Surrogate-model predictions

[ML-HSE] monoclinic ZrO2 (space group P21/c), Ca on Zr's site next to Se on O's site (remark: shallow levels aren't counted): ε(0/2−) − Ev = 2.28 eV
[estimated HSE] CuAu-I ordered As2GaIn (space group P-4m2), Ga-Ni pair (Ga_i–Ni_i), alloy with ordered site occupancy: complex binding energy (neutral defects, isolated defects minus complex) = 0.36 eV
[ML-HSE] monoclinic HfO2 (space group P21/c), Li on Hf's site next to interstitial Cu (remark: shallow levels aren't counted): ε(0/−) − Ev = 1.56 eV
[ML-predicted HSE] gallium arsenide (GaAs), Li-C pair (Li_Ga–C_i) (remark: shallow levels aren't counted): ε(0/−) − Ev = 0.81 eV
[ML-estimated HSE] zircon-type hafnium silicate, Lu-vacancy pair (Lu_Hf–V_O): complex binding energy (Fermi level at the conduction band minimum, isolated defects minus complex) = -1.15 eV
[ML-estimated HSE] beta-Si3N4 (space group P63/m), S on N's site next to interstitial C: complex binding energy (neutral defects, isolated defects minus complex) = 2.64 eV
[ML-estimated HSE] 4H-silicon carbide (space group P6_3mc), Sn-Ti pair (Sn_C–Ti_C): complex binding energy ((Sn_C-Ti_C)^0 from Sn_C^0 + Ti_C^0, isolated defects minus complex) = 0.16 eV
[estimated HSE] α-Al2O3 (space group R-3c), C on Al's site next to In on Al's site (remark: shallow levels aren't counted): ε(4−/5−) − Ev = 7.22 eV
[ML-HSE] silicon (Si), Al-F pair (Al_Si–F_Si): complex binding energy ((Al_Si-F_Si)^2+ from Al_Si^- + F_Si^3+, isolated defects minus complex) = 2.37 eV
[ML-estimated HSE] cubic BAs (space group F-43m), W on B's site next to interstitial Mn (remark: shallow levels aren't counted): ε(3+/2+) − Ev = 0.06 eV
[surrogate r²SCAN] SiO2 (space group P3221), Fe migration by the interstitial mechanism, α-quartz, charge +3: migration barrier = 0.23 eV
[surrogate HSE] zinc-blende SiGe (space group F-43m), Li on Si's site next to interstitial H, an ordered alloy (remark: shallow levels aren't counted): Ec − ε(0/−) = 0.78 eV
[surrogate HSE] carbon (C) (space group Fd-3m), Mg-Li pair (Mg_C–Li_i) (remark: shallow levels aren't counted): ε(0/−) − Ev = 2.11 eV
[surrogate r²SCAN] zinc oxide (ZnO), diffusion of interstitial Fe, singly positive: migration barrier = 0.46 eV
[surrogate HSE] sinoite (disilicon dinitride oxide), Al-Cl pair (Al_Si–Cl_i): complex binding energy ((Al_Si-Cl_i)^2- from Al_Si^- + Cl_i^-, isolated defects minus complex) = -0.27 eV
[ML-predicted HSE] rhombohedral lanthanum aluminate, W-La pair (W_La–La_i): complex binding energy ((W_La-La_i)^+ from W_La^0 + La_i^+, isolated defects minus complex) = 2.63 eV